Calculated results with some random noise added

Within approximate HSE06, a Cu interstitial beside Si at a Hf site in monoclinic HfO2 in P21/c is found to have a pair binding energy at total charge +1 of 0.72 eV.
Within approximate HSE06, the O_i-O_i pair in α-quartz SiO2 in P3221 (remark: O_i–O_i(-3) is lower with its parts further apart; O_i–O_i(-3) may not be converged) is found to have an equilibrium binding energy at the conduction band's bottom of -4.76 eV.